Surrogate-model predictions

Calculations on substitutional molybdenum on the gallium sublattice beside substitutional magnesium on the gallium sublattice in monoclinic Ga2O3 with ML-HSE06 yield a charge-conserving binding energy for Mg_Ga(-1) + Mo_Ga(0) → Mg_Ga–Mo_Ga(-1) of 0.02 eV.